Machine-learning estimates, not calculations

With ML-estimated r²SCAN+rVV10, we obtain for Fm-3m Al(110) on Pm-3m Pd3Sn(111) an interface separation energy of 2.78 J/m^2.
Calculations on Im3̄m W(100)/Cmc2₁ K₂Se₃(110) with ML-estimated r²SCAN+rVV10 (remark: this method failed a lab check: work of separation) yield an interface separation energy of 2.49 J/m^2.
With ML-estimated r²SCAN+rVV10, we obtain for Pm3̄m CsCl(100)/P4/nmm SrHBr(001) an interface separation energy of 0.39 J/m^2.
With ML-estimated r²SCAN+rVV10, we obtain for C2/c BiVO₄(010)/P4₁2₁2 SiO₂(001) an interface separation energy of 2.36 J/m^2.
Calculations on CoAl(110) on PdCoO2(01−12) (delafossite structure) with ML-estimated r²SCAN+rVV10 (remark: this method has passed no lab check, and failed one on pairs that react) yield a work of interfacial separation per unit area of 2.67 J/m^2.
With ML-estimated r²SCAN+rVV10, we obtain for Immm Nb₃B₄(001)/P3̄m1 SnSe₂(0001) (remark: this method failed a lab check: work of separation) an interface separation energy of 3 J/m^2.
Calculations on P6₃/mmc NiAs(101̄0)/Fm3̄m Al(110) with ML-estimated r²SCAN+rVV10 yield an interface separation energy of 1.65 J/m^2.
Calculations on Pnma HfSi(210)/R3̄m PtCoO₂(0001) with ML-estimated r²SCAN+rVV10 yield an interface separation energy of 5.83 J/m^2.